Machine-learning estimates, not calculations

Within surrogate r2SCAN+rVV10, Fm-3m Na2O(110) on F-43m ZnSe(110) is found to have an interfacial work of separation of 1.34 J m-2.